ML estimates for possibly hypothetical materials.

Formula  Symmetry  Method  Result
YNb(PO4)2  C2/m  ML-hybrid DFT (HSE06)  clamped-ion dielectric permittivity ε(∞) 3.20
RbTl2ClF2  Pca21  ML-r²SCAN and r²SCAN+rVV10  clamped-ion dielectric permittivity ε(∞) 3.43
LiBa2ReO6  I4/m  ML-DFT (r2SCAN)  clamped-ion dielectric permittivity ε(∞) 4.49
K6Li5BrO9  C2/m  ML-DFT (r2SCAN)  r2SCAN high-frequency relative permittivity 2.73
LaKMo2O8  I-4  ML-DFT (r2SCAN)  clamped-ion dielectric permittivity ε(∞) 3.66
Zn5TeS4  P3m1  ML-hybrid DFT (HSE06)  clamped-ion dielectric permittivity ε(∞) 5.66
Ca6SnO8  Fm-3m  ML-DFT (r2SCAN)  r2SCAN high-frequency relative permittivity 3.32
LiZnZr2F11  C2/m  ML-hybrid DFT (HSE06)  clamped-ion dielectric permittivity ε(∞) 2.21
MnSi2CN2  P63mc  ML-DFT (r2SCAN)  clamped-ion dielectric permittivity ε(∞) 6.12
CaMnAg3SO8  P-1  ML-DFT (r2SCAN)  r2SCAN high-frequency relative permittivity 4.77
Ca3Cu3(AsO4)4  P21/c  ML-hybrid DFT (HSE06)  clamped-ion dielectric permittivity ε(∞) 3.18
MnH2B6O4P  P41  ML-r²SCAN+rVV10 and HSE06  clamped-ion dielectric permittivity ε(∞) 3.60
Ta2Ga2SnPtO12  Amm2  ML-hybrid DFT (HSE06)  clamped-ion dielectric permittivity ε(∞) 4.72
FrNa14As7AtAu7  Fm-3m  ML-hybrid DFT (HSE06)  clamped-ion dielectric permittivity ε(∞) 8.6
LaSbF8  P21/m  ML-DFT (r2SCAN)  clamped-ion dielectric permittivity ε(∞) 2.21
Ga2HfO5  P21/c  ML-DFT (r2SCAN)  r2SCAN high-frequency relative permittivity 3.91
RbNbO2F2  Pc  ML-r²SCAN and HSE06  clamped-ion dielectric permittivity ε(∞) 3.05
Ag3As2O7  C2/c  ML-DFT (r2SCAN)  clamped-ion dielectric permittivity ε(∞) 6.12
Rb2HfO3  Cmcm  ML-DFT (r2SCAN)  r2SCAN high-frequency relative permittivity 3.06
TlTiVO5  Cmmm  ML-r²SCAN+U and HSE06  clamped-ion dielectric permittivity ε(∞) 4.64
MgGaRhO4  Cmce  ML-hybrid DFT (HSE06)  clamped-ion dielectric permittivity ε(∞) 4.27
BaAg4Se3  Cmcm  ML-r²SCAN and r²SCAN+rVV10  clamped-ion dielectric permittivity ε(∞) 9.0
Cs4Sn2Te7  C2  ML-DFT (r2SCAN)  r2SCAN high-frequency relative permittivity 5.44
CaFe4O6  Cmcm  ML-hybrid DFT (HSE06)  clamped-ion dielectric permittivity ε(∞) 5.71